Surrogate-model predictions

formula, functional, remark, result
HoMg(100) grown on thallium indium disulfide (10-10), ML-r²SCAN+rVV10, this method failed a lab check: work of separation, work of interfacial separation 2.85 J/m2
P-3m1 TiTe2(0001) on P-31m SrSb2O6(10-11), ML-r²SCAN+rVV10, this method failed a lab check: work of separation, work of interfacial separation 0.25 J/m2
Nb3Au(110) grown on yttrium antimonide (100), ML-r²SCAN+rVV10, -, work of interfacial separation 2.23 J/m2
R-3m PdCoO2(01-12) on Pm-3m SrTl(110), ML-r²SCAN+rVV10, -, work of interfacial separation 2 J/m2
molybdenum phosphide (0001) grown on Ca3SnO(110), ML-r²SCAN+rVV10, this method failed a lab check: work of separation, work of interfacial separation 1.73 J/m2
iridium oxide (110) grown on scandium antimonide (100), ML-r²SCAN+rVV10, -, work of interfacial separation 3.2 J/m2
iridium(111) grown on bismuth iridate (111), ML-r²SCAN+rVV10, -, work of interfacial separation 2.93 J/m2
titanium nitride (001) in contact with tungsten trioxide (−101), ML-r²SCAN+rVV10, this method failed a lab check: a work of adhesion's change between two substrates, work of separation (WoS) 1.38 J/m2
Im-3m V(110) on C2/m Ga4GeO8(001), ML-r²SCAN+rVV10, this method failed a lab check: work of separation, work of interfacial separation 3.99 J/m2
CaTi2O4(010) grown on potassium hexachloroplatinate (100), ML-r²SCAN+rVV10, this method failed a lab check: work of separation, work of interfacial separation 1.16 J/m2
titanium trialuminide (112) grown on Nb2AlC(0001), ML-r²SCAN+rVV10, -, work of interfacial separation 4.21 J/m2
hexagonal cobalt(10-11) grown on lithium chloride (100), ML-r²SCAN+rVV10, this method failed a lab check: work of separation, work of interfacial separation 0.43 J/m2
YPt2(111) grown on ceria(110), ML-r²SCAN+rVV10, this method failed a lab check: work of separation, work of interfacial separation 2.49 J/m2
Cr5B3(001) grown on silicon(100), ML-r²SCAN+rVV10, this method failed a lab check: work of separation, work of interfacial separation 4.92 J/m2
SnSb2Te4(0001) grown on hexagonal zinc sulfide (0001)A, ML-r²SCAN+rVV10, -, work of interfacial separation 0.38 J/m2
dysprosium dihydride (111) grown on molybdenum(100), ML-r²SCAN+rVV10, -, work of interfacial separation 2.81 J/m2
sodium bismuthate (0001) grown on nickel fluoride (101), ML-r²SCAN+rVV10, -, work of interfacial separation 0.5 J/m2
Ru5Si3(110) grown on Ta3AlC2(0001), ML-r²SCAN+rVV10, -, work of interfacial separation 5.25 J/m2
tantalum monoboride (010) grown on CsS(101), ML-r²SCAN+rVV10, this method failed a lab check: work of separation, work of interfacial separation 0.75 J/m2
pentatitanium trisilicide (10-11) grown on zirconium dodecaboride (110), ML-r²SCAN+rVV10, -, work of interfacial separation 4.7 J/m2
rhenium(10-10) grown on TiRu(110), ML-r²SCAN+rVV10, -, work of interfacial separation 4.97 J/m2
dinickel germanide (001) grown on magnesium tungstate (110), ML-r²SCAN+rVV10, this method failed a lab check: work of separation, work of interfacial separation 1.35 J/m2
Ni(111) on CoSi(110) (FeSi structure), ML-r²SCAN+rVV10, "this method has passed no lab check, and failed one on pairs that react", work of separation (WoS) 3.9 J/m2
aluminum arsenide (110) grown on silver gallium sulfide (103), ML-r²SCAN+rVV10, -, work of interfacial separation 0.9 J/m2